junction between In0.8125Ga0.1875As0.5625P0.4375 and GaAs on InP(001) by ML-HSE06 + SOC (remark: this method failed a lab check) → electron barrier from the first layer into the second 0.14 eV
Ag (001) coating on Bi2O3 (−101) by ML-r2SCAN+rVV10 with HSE06 band edges → electron barrier 1.43 eV